Rough figures, taken from calculations and perturbed at random

approximate HSE06 hybrid DFT run on C (Fd-3m), Ge on C's site next to S on C's site finished: binding energy E_b (positive means attraction) for Ge_C^0 + S_C^-1 ⇌ (Ge_C-S_C)^-1 = 0.13 eV
approximate HSE06 hybrid DFT run on w-aluminium nitride, native nitrogen interstitial adjacent to interstitial hydrogen finished: (+1/+2) defect level above the top of the valence band = 0.97 eV
approximate HSE06 hybrid DFT run on zinc blende indium monophosphide (F-43m), carbon at the phosphorus position adjacent to beryllium at the indium position (remark: Be_In–C_P(+3) has rearranged away from the named sites) finished: binding energy E_b (positive means attraction) for Be_In^-1 + C_P^-1 + 5 h⁺ ⇌ (Be_In-C_P)^+3 = 0.86 eV
approximate HSE06 hybrid DFT run on h-BN (P63/mmc), C on N's site next to Mg on B's site finished: (0/+1) defect level above the top of the valence band = 0.99 eV
approximate r2SCAN meta-GGA run on zinc blende ZnTe, migration of the phosphorus interstitial, 1+ charge state finished: three-dimensional migration energy = 0.93 eV
approximate HSE06 hybrid DFT run on zircon-type hafnium(IV) silicate, titanium at the hafnium position adjacent to antisite silicon on the hafnium sublattice (remark: Si_Hf–Ti_Hf(-4) may not be converged) finished: (−4/−3) defect level below the bottom of the conduction band = 0.53 eV
approximate HSE06 hybrid DFT run on zinc blende gallium monoarsenide (F-43m), carbon at the arsenic position adjacent to antisite arsenic on the gallium sublattice finished: binding energy E_b (positive means attraction) for As_Ga^+2 + C_As^-1 ⇌ (As_Ga-C_As)^+1 = 0.75 eV
approximate HSE06 hybrid DFT run on HfZrO4 (Pc), C on O's site next to Mg on Hf's site, an ordered alloy finished: (−4/−2) defect level above the top of the valence band = 3.57 eV
approximate HSE06 hybrid DFT run on cubic cadmium(II) telluride, cadmium vacancy adjacent to chlorine at the tellurium position finished: binding energy E_b (positive means attraction) for E_F at the CBM = 1.38 eV
approximate HSE06 hybrid DFT run on alpha-aluminum(III) oxide, gallium at the aluminum position adjacent to chlorine at the oxygen position finished: (+1/+2) defect level above the top of the valence band = -0.21 eV
approximate r2SCAN meta-GGA run on fcc platinum, migration of the oxygen interstitial finished: three-dimensional migration energy = 1.45 eV
approximate HSE06 hybrid DFT run on bixbyite In2O3 (Ia-3), Sn on In's site next to Zn on In's site finished: binding energy E_b (positive means attraction) for Sn_In^+1 + Zn_In^0 ⇌ (Sn_In-Zn_In)^+1 = 0.04 eV
approximate HSE06 hybrid DFT run on monoclinic zirconium(IV) oxide, interstitial fluorine adjacent to lanthanum at the zirconium position (remark: La_Zr–F_i(+1) can rearrange into a lower defect; the host may rearrange around La_Zr–F_i(+1); a lower state of La_Zr–F_i(+1) may be missing; F_i(+1) can rearrange into a lower defect; F_i can rearrange into a lower defect) finished: binding energy E_b (positive means attraction) for La_Zr^0 + F_i^+1 ⇌ (La_Zr-F_i)^+1 = 2.53 eV
approximate r2SCAN meta-GGA run on zinc blende ZnS, calcium–vacancy pair moving on the zinc sublattice, 2- charge state (remark: The r2SCAN search in 216 sites also met a path whose top is at only about 1.3 eV) finished: three-dimensional migration energy = 1.63 eV
approximate HSE06 hybrid DFT run on α-tin(II) oxide, nitrogen at the oxygen position adjacent to nitrogen at the oxygen position finished: binding energy E_b (positive means attraction) for E_F at the CBM = -0.15 eV
approximate HSE06 hybrid DFT run on cuprite red copper oxide, zinc at the copper position finished: (0/+1) defect level above the top of the valence band = 1.25 eV